These calculated values have been blurred a little, so none is exact.

As for Pd diffusing interstitially in polar orthorhombic hafnium dioxide (Pca2₁, No. 29, charge state 0), the upper-bound migration energy Em parallel to the (0 1 0) plane with approximate r2SCAN comes out at about 1.0 eV.
With exchange and correlation described by approximate r2SCAN, the ΔE vs. main interface site (Ge site, atomic layer 1 of Ge) for GaAs on Ge(110) with Bi incorporated on Ge sites at the interface (1.46×10¹⁴ cm⁻²) is 0.0 eV.
The approximate r2SCAN W_sep (unrelaxed) for crystalline TiAlN₂ in contact with a-HfO₂, with 2 O/nm² at the interface (remark: a learned potential made the glass) is 3.79 J/m2.
For the energy of the lowest-lying structure found with net charge +2 and pair distance 4.31 Å, referenced to the closest pair of a F–Ge defect pair (FO–GeIn) in bixbyite indium sesquioxide (Ia3̄, No. 206), approximate r2SCAN yields 0.28 eV.
The approximate HSE06 prediction for the binding energy of the complex (isolated defects minus complex) for neutral defects of a vacancy–F defect pair (V_Ca–Fᵢ) in cubic calcium difluoride (remark: the host may rearrange around v_Ca(0)) is 0.9 eV.
With the approximate r2SCAN functional, the (−4/−2) CTL above the VBM for a Ga–Sc defect pair (GaHf–ScHf) in hafnium zirconate (Pc, No. 7, atomically ordered alloy) (remark: Ga_Hf–Sc_Hf(-4) can rearrange into a lower defect; some electrons of Ga_Hf–Sc_Hf(-4) may be the host's own; the host may rearrange around Ga_Hf–Sc_Hf(-4)) works out to 4.92 eV.
For Pbcn Mo2C(010) on P63/mmc V2AlC(0001), approximate r²SCAN+rVV10 gives the ideal work of separation as about 5.4 J/m2.
In the approximate r2SCAN description of Mg in place of Al, Ga or In at the interface of In0.5Al0.5As on In0.5Ga0.5As(001) (1.44×10¹⁴ per cm²), the partition energy in In₀.₅Al₀.₅As relative to In₀.₅Ga₀.₅As is about 0.2 eV.
